# Neural-network predictions for real and hypothetical materials

[ML-r2SCAN+rVV10] monolayer PtTe2 on Sn(101): work of adhesion W_adh for rigid separation = 0.53 J m-2
[ML-r2SCAN+rVV10] cuprite Cu2O(110) with an orthorhombic ZrSi(001) overlayer (remark: this method failed a lab check): W_sep = 2.93 J m-2
[an ML model of the study of adsorption in HSE06+D4 (starting from r2SCAN's structures)] Fe4Ti5 (I4/mmm), (301) surface: E_ads of OH (HSE06+D4) = -2.38 eV
[ML-DFT-r2SCAN] Sc6SiTe5 (C2/m): intrinsic resistivity at 300 K = 44.5 μΩ·cm
[ML-DFT-r2SCAN] Ag5Rh4Zn2 (C2/m), (001) surface: electron work function = 4.28 eV
[ML-DFT-r2SCAN] Sc2Cu8B (I4/mcm): intrinsic resistivity at 300 K = 22.6 μΩ·cm
[ML-DFT-HSE06] amorphous Sb76Al16Mg8 oxynitride with 12% N (remark: a learned potential made the glass): estimated electronic band gap taking tail states into account = 3.11 eV
[ML-DFT-HSE06] NaNiPO4 (Cc): estimated VBM–CBM gap = 4.96 eV